# Approximate values from a learned model

crystal & space group & method & electron effective mass [m_e] \\
\hline
Gd$_3$Al$_3$Sb$_2$O$_{14}$ & P-1 & ML-DFT (r2SCAN) & 0.60 \\
Ba4VCu2Sn3O15 & Pnnm & ML-DFT (r2SCAN) & 5.5 \\
CsCaP3O9 & Pnma & ML-DFT (r2SCAN) & 0.52 \\
RbTlPtF$_6$ & I4/mcm & ML-DFT (r2SCAN) & 2.11 \\
Ag$_2$CaSnCl$_6$ & R3 & ML-r2SCAN+rVV10 & 1.02 \\
Ba$_3$B$_6$O$_{11}$Cl$_2$ & P2$_1$ & ML-DFT (r2SCAN) & 0.73 \\
NdSc$_3$Ag$_4$Se$_8$O$_{32}$ & P-1 & ML-DFT (r2SCAN) & 0.58 \\
Li$_3$PSe$_4$ & P-43m & ML-r2SCAN+rVV10 & 0.58 \\